Formula & Symmetry & System & Method & Remark & Result \\
\hline
Sr2CuMoRh4 & R3 & (0001) surface & ML-DFT-r2SCAN & - & work function Φ 2.26 eV \\
MgMoO4 & P2/c & - & ML-DFT-r2SCAN & - & ε$_s$ 14.8 \\
hexagonal titanium disilicide(0001) surface & P6$_4$22 & - & ML-DFT-r2SCAN & - & meta-GGA (r2SCAN) adsorption energy for *H -0.30 eV \\
non-crystalline Si$_{0.52}$La$_{0.48}$O$_{1.07}$N$_{0.46}$ & - & - & ML-DFT-r2SCAN & a learned potential made the glass & static k value 16.5 \\
amorphous La42Y24Si19Ta15 oxide & - & - & an ML model of a learned potential & - & mass density (ρ) 5.72 g/cm3 \\
monoclinic Cs$_4$Ba$_2$Sr$_3$I$_5$F$_9$ & C2/m & - & ML-DFT-HSE06 & - & high-frequency dielectric constant 2.71 \\
crystalline Hf$_3$PdC$_4$ on top of a-ZrO$_2$ & - & - & ML-DFT-r2SCAN & a learned potential made the glass; this method failed a lab check & effective work function 4.27 eV \\
ScRu3Ga2 & P-3m1 & (10-12) surface & ML-DFT-r2SCAN & - & surface energy σ 1.94 J m-2 \\